Surrogate-model predictions

According to surrogate r²SCAN+rVV10, an YPd$_{3}$(111)/TiS$_{2}$(0001) junction (remark: this method failed a lab check: work of separation) has a work of separation W$_{sep}$ of 2.01 J m⁻².